Machine-learning estimates, not calculations

| Formula | Theory | Remark | Result |
|---|---|---|---|
| I4/mcm TiSb$_{2}$ (101) deposited on P6/mmm LaZn$_{5}$ (10$\bar{1}$0) | surrogate r²SCAN+rVV10 | - | work of separation per unit area 2.12 J/m^2 |
| Pnnm RuAs2(001) on F-43m InP(110) | surrogate r²SCAN+rVV10 | - | work of separation per unit area 1.45 J/m^2 |
| Pnma PdGe (011) deposited on P6$_{3}$/mmc NbSe$_{2}$ (0001) | surrogate r²SCAN+rVV10 | - | work of separation per unit area 1.01 J/m^2 |
| TiN (001)/Ti-terminated Ti$_{2}$SC (0001) | surrogate r²SCAN+rVV10 | this method has passed no lab check, and failed one on pairs that react | interface separation energy 2.83 J/m^2 |
| Fm$\bar{3}$m Th (111) deposited on Fm$\bar{3}$m ThN (100) | surrogate r²SCAN+rVV10 | - | work of separation per unit area 2.13 J/m^2 |
| P6/mmm LaGa$_{2}$ (0001) deposited on R$\bar{3}$m TlSbTe$_{2}$ (0001) | surrogate r²SCAN+rVV10 | this method failed a lab check: work of separation | work of separation per unit area 1.82 J/m^2 |
| P$\bar{6}$2m Pt$_{2}$Ge (10$\bar{1}$1) deposited on I4/mmm In (110) | surrogate r²SCAN+rVV10 | - | work of separation per unit area 2.48 J/m^2 |
| I4/mcm W$_{2}$B (101) deposited on I$\bar{4}$ Cu$_{2}$ZnSnS$_{4}$ (100) | surrogate r²SCAN+rVV10 | this method failed a lab check: work of separation | work of separation per unit area 2.52 J/m^2 |
| Fm$\bar{3}$m ErSb (100) deposited on I$\bar{4}$2d AgAlSe$_{2}$ (101) | surrogate r²SCAN+rVV10 | this method failed a lab check: work of separation | work of separation per unit area 0.83 J/m^2 |
| Fm-3m VN(100) on P21/c Ag2SiS3(001) | surrogate r²SCAN+rVV10 | this method failed a lab check: work of separation | work of separation per unit area 0.62 J/m^2 |
| P6$_{3}$/mmc Nd (0001) deposited on Pm$\bar{3}$m NiAl (111) | surrogate r²SCAN+rVV10 | - | work of separation per unit area 3.23 J/m^2 |
| P6$_{3}$/mmc Mo$_{2}$GaC (10$\bar{1}$2) deposited on I4/mcm Hf$_{2}$Si (211) | surrogate r²SCAN+rVV10 | - | work of separation per unit area 3.71 J/m^2 |
| Fm$\bar{3}$m Ag (111) deposited on I4/mcm Ta$_{2}$B (101) | surrogate r²SCAN+rVV10 | - | work of separation per unit area 2.73 J/m^2 |
| P6/mmm MgB2(0001) on P-6m2 WC(10-11) | surrogate r²SCAN+rVV10 | - | work of separation per unit area 4.94 J/m^2 |
| Im$\bar{3}$m K (100) deposited on P6$_{3}$mc Ru$_{7}$B$_{3}$ (0001) | surrogate r²SCAN+rVV10 | - | work of separation per unit area 1.48 J/m^2 |
| Im-3 IrAs3(110) on I-42m Cu2HgSiTe4(110) | surrogate r²SCAN+rVV10 | - | work of separation per unit area 1.8 J/m^2 |
| Fm$\bar{3}$m Co$_{2}$FeSi (110) deposited on P6$_{3}$/mmc K$_{3}$As (10$\bar{1}$0) | surrogate r²SCAN+rVV10 | this method failed a lab check: work of separation | work of separation per unit area 1.1 J/m^2 |
| I4/mcm Pt$_{3}$Ge (112) deposited on Pna2$_{1}$ CdP$_{2}$ (100) | surrogate r²SCAN+rVV10 | this method failed a lab check: work of separation | work of separation per unit area 1.75 J/m^2 |
| Pm$\bar{3}$m YAg (110) deposited on Pnma Ru$_{2}$Si (010) | surrogate r²SCAN+rVV10 | - | work of separation per unit area 3.36 J/m^2 |
| Fm$\bar{3}$m ZrB$_{12}$ (100) deposited on R$\bar{3}$c Ga$_{2}$O$_{3}$ (01$\bar{1}$2) | surrogate r²SCAN+rVV10 | this method failed a lab check: work of separation | work of separation per unit area 2.93 J/m^2 |
| Fd-3m Bi2Ru2O7(111) on P-3m1 TiTe2(0001) | surrogate r²SCAN+rVV10 | - | work of separation per unit area 0.81 J/m^2 |
| Mo (110)/CaZrO$_{3}$ (001) | surrogate r²SCAN+rVV10 | this method failed a lab check: a work of adhesion's change between two substrates | interface separation energy 2 J/m^2 |
| Fm$\bar{3}$m Ag (111) deposited on Pm$\bar{3}$m SrMg (100) | surrogate r²SCAN+rVV10 | - | work of separation per unit area 1.69 J/m^2 |
| Nb(110) on YF3(111) (β-YF3 structure) | surrogate r²SCAN+rVV10 | this method failed a lab check: a work of adhesion's change between two substrates | interface separation energy 0.95 J/m^2 |
| Ibam V$_{6}$Si$_{5}$ (010) deposited on Immm Li$_{2}$PdO$_{2}$ (001) | surrogate r²SCAN+rVV10 | this method failed a lab check: work of separation | work of separation per unit area 1.68 J/m^2 |
| Fm$\bar{3}$m HfN (100) deposited on P$\bar{3}$m1 HfSe$_{2}$ (0001) | surrogate r²SCAN+rVV10 | this method failed a lab check: work of separation | work of separation per unit area 1.46 J/m^2 |
| Im$\bar{3}$m Fe (110) deposited on R32 Ni$_{3}$S$_{2}$ (10$\bar{1}$1) | surrogate r²SCAN+rVV10 | - | work of separation per unit area 2.98 J/m^2 |
| Fm$\bar{3}$m Cu (111) deposited on Pnma ZrGe (010) | surrogate r²SCAN+rVV10 | - | work of separation per unit area 2.79 J/m^2 |
| I4/mmm WSi$_{2}$ (001) deposited on I$\bar{4}$2d SiO$_{2}$ (110) | surrogate r²SCAN+rVV10 | this method failed a lab check: work of separation | work of separation per unit area 2 J/m^2 |
| Pb (001)/NaTaO$_{3}$ (001) | surrogate r²SCAN+rVV10 | this method failed a lab check: a work of adhesion's change between two substrates | interface separation energy 0.37 J/m^2 |
| I4/mmm MoSi$_{2}$ (001) deposited on P6$_{3}$/mmc Mg (10$\bar{1}$1) | surrogate r²SCAN+rVV10 | - | work of separation per unit area 2.04 J/m^2 |
| Pnma Ru$_{4}$Si$_{3}$ (001) deposited on Cmcm MgTi$_{2}$O$_{5}$ (110) | surrogate r²SCAN+rVV10 | this method failed a lab check: work of separation | work of separation per unit area 1.25 J/m^2 |